Machine-learning estimates for real and hypothetical materials (not simulated directly)

With ML-r2SCAN+rVV10 with HSE06 band edges, we obtain for antifluorite-type Na₂O (111) covered by Bi (0001) a Φ_Bn of 2.5 eV.
Calculations on the interface between Ga₀.₉Nb₀.₁O₁.₆ and Ge with ML-r2SCAN with hybrid band edges (remark: a learned potential made the glass; this method failed a lab check) yield a conduction-band edge of Ga₀.₉Nb₀.₁O₁.₆ above that of Ge of 0.7 eV.
With ML-HSE06, we obtain for Se replacing P in zinc germanium phosphide (space group I4̄2d, no. 122) (remark: further charges may be stable) a transition level ε(+/0) measured from the VBM of 1.6 eV.
Calculations on AlGaN₂ (0001̄) with a MgB₂ overlayer with ML-r2SCAN with HSE06 band edges (remark: this method failed a lab check) yield a Φ_Bn of 1.1 eV.
With ML-r2SCAN, we obtain for a-Ti₂₇.₁Y₄.₁Zr₃.₄Si₃O₄₀.₅N₂₁.₈ (remark: a learned potential made the glass) a static dielectric constant ε_0 of 29.
Calculations on the CaMnZnP₂(001) surface (space group P2/m, no. 10) (from the bulk band edges) with ML-r2SCAN+rVV10 yield an E_vac − E_VBM of 4.3 eV.
With ML-r2SCAN+rVV10, we obtain for TaC (100) covered by TmTl (111) (remark: this method failed a lab check) a work of separation (WoS) of 2.2 J m-2.
Calculations on PbSbSeSF (space group C2/m, no. 12) with ML-r2SCAN+rVV10 yield a B_0 of 35 GPa.
With ML-r2SCAN+U+rVV10, we obtain for the TiSc₄O₈(101) surface (space group Cmmm, no. 65) an E_vac − E_VBM of 6.6 eV.
Calculations on Na₂Hf(BS₃)₂ (space group R3̄m, no. 166) with ML-r2SCAN+rVV10 yield an average electron effective mass of 0.9 m₀.
Calculations on an Al-on-Sr antisite defect in SrAl₂O(BO₃)₂ (space group R3̄c, no. 167) with ML-r2SCAN with HSE06 band edges (remark: further charges may be stable) yield an acceptor ionization energy (0/−) of 5.2 eV.
With ML-r2SCAN, we obtain for ordered Ba₂Mg₀.₆Zn₀.₄H₆O₆ (space group P2₁, no. 4) (temperature: 300) a lattice contribution to the thermal conductivity at room temperature (directional average, single isotope per element, r2SCAN + BTE) of 1.0 W/(m K).
With ML-r2SCAN, we obtain for Li₃EuDySiO₆ (space group P3₁21, no. 152) a m_h of 48 m₀.
With ML-DD-RSH-CAM, we obtain for a missing O atom in strontium yttrium oxide (space group Pnma, no. 62) (remark: further charges may be stable) a transition level ε(+/0) measured from the VBM of 5.2 eV.
With ML-r2SCAN, we obtain for Nb₄TeY₂Ta (space group P6̄m2, no. 187) a plasma frequency of 3.3 eV.
Calculations on Si (100) with a FeCo₂Si overlayer with ML-r2SCAN yield an interfacial energy of 2.3 J m-2.